# Neural-network predictions for materials that may not exist

ML-r2SCAN+rVV10 gives NaTaSiWO8 [P21/c] (temperature: 300) a r2SCAN-BTE orientationally averaged lattice thermal conductivity at 300 K in the isotopically pure limit of 2.48 W m⁻¹ K⁻¹.
ML-r2SCAN meta-GGA predicts that Sr2Hf3O8 [C2/m] has a r2SCAN-BTE orientationally averaged lattice thermal conductivity at 300 K in the isotopically pure limit of 7.0 W m⁻¹ K⁻¹.
ML-r2SCAN+U predicts that MnFe2Ge2P6O24 [R-3] (at 300 K) has a κ_L (isotopically pure) of 2.11 W m⁻¹ K⁻¹.
ML-r2SCAN meta-GGA gives Sc5P3Se4S12 [C2/c] (at 300 K) a κ_L (isotopically pure) of 1.35 W m⁻¹ K⁻¹.
ML-r2SCAN meta-GGA predicts that B3C10N3 [Cmcm] has a r2SCAN-BTE orientationally averaged lattice thermal conductivity at 300 K in the isotopically pure limit of 174 W m⁻¹ K⁻¹.
ML-r2SCAN meta-GGA gives InHfGdLaO6 [P1] (at 300 K) a κ_L (isotopically pure) of 2.81 W m⁻¹ K⁻¹.
ML-r2SCAN meta-GGA predicts that Cu2SiO3 [P212121] (temperature: 300) has a r2SCAN-BTE orientationally averaged lattice thermal conductivity at 300 K in the isotopically pure limit of 2.11 W m⁻¹ K⁻¹.
ML-r2SCAN+rVV10 gives Cd4SbPbBr7 [Pna21] a r2SCAN-BTE orientationally averaged lattice thermal conductivity at 300 K in the isotopically pure limit of 0.296 W m⁻¹ K⁻¹.